Rough figures, taken from calculations and perturbed at random

| Crystal | Symmetry | Case | Method | Remark | Result |
|---|---|---|---|---|---|
| HfO2 | Pca21 | complex of titanium substituting for hafnium and a hydrogen atom at an interstitial site | approximate HSE06 | - | transition level above valence band (0/-2) 4.43 eV |
| 4H-SiC | - | complex of Sc occupying one Si site and the P-on-Si substitution at nearest-neighbour separation | approximate HSE06 | - | complex binding energy for total charge 0 0.53 eV |
| monoclinic ZrO2 | - | substitutional Si on the Zr sublattice next to a Ti_Zr substitution | approximate HSE06 | the host may rearrange around Si_Zr–Ti_Zr(+2) | charge-conserving binding energy for Si_Zr(+1) + Ti_Zr(+1) → Si_Zr–Ti_Zr(+2) 0.82 eV |